fcc cobalt, Ca at infinite dilution
functional: ML-r²SCAN
heat of solution from its element: 2.80 eV